| Formula | Symmetry | Method | Drude plasma energy ħΩ_p [eV] |
|---|---|---|---|
| La3Mg5Zn6 | Immm | ML-r2SCAN meta-GGA | 3.02 |
| Sn4InMg4 | P1 | ML-r2SCAN meta-GGA | 5.62 |